# ML estimates (not first-principles results)

ML-r2SCAN gives CsGa2Ti3 (P4/mmm) a modulus of rigidity of 25.9 GPa.
an ML model of the study of adsorption in HSE06+D4 (starting from r²SCAN's structures) gives the Al3Co2 (130) surface (Immm) an energy of adsorption of CO from the D4-corrected HSE06 hybrid functional of -2.31 eV.
an ML model of the study of adsorption in HSE06+D4 (starting from r²SCAN's structures) predicts that the CsIr2O4 (201) surface (P21/m) has a ΔE_O* (HSE06+D4) of 1.37 eV.
ML-r²SCAN with HSE06's shift gives amorphous Mg0.66K0.17Nb0.11Al0.06O1.11 (remark: a learned potential made the glass; this method failed a lab check) a predicted E_g (Tauc) of 4.51 eV.
ML-r2SCAN gives Cr5In8Ir5 (P4/mbm) a bulk modulus K of 126 GPa.
ML-r²SCAN+rVV10 gives amorphous Lu0.39Ta0.39Se0.22 (remark: a learned potential made the glass) a mass density (ρ) of 11.93 g/cm³.
ML-r2SCAN gives the a-SiO2/a-HfO2 interface with BeO_x interlayer (Be dose 3.6×10¹⁴ cm⁻²) (remark: a learned potential made the glass; this method failed a lab check; the HfO2 is largely crystalline) a threshold voltage shift of 0.054 V.
ML-r²SCAN+rVV10 predicts that the Pb(111)/MoB2(01−12) interface (remark: this method failed a lab check) has an interface separation energy of 1.94 J m⁻².
ML-r2SCAN predicts that GeLi2Se3 (P21/c) has a r2SCAN-calculated ε_inf of 5.47.
ML-r²SCAN+rVV10 gives amorphous La0.62K0.38O1.12 (remark: a learned potential made the glass) a Young's modulus E of 49.7 GPa.
ML-r²SCAN+rVV10 with HSE06 band edges gives tetragonal HgCdTe2(100) [zincblende (110)] with a bcc Mo(110) overlayer (remark: this method failed a lab check) a Schottky barrier height for electrons of -0.57 eV.
ML-r2SCAN gives Ti2Pt2C (R-3m) a formation enthalpy of -0.86 eV per atom.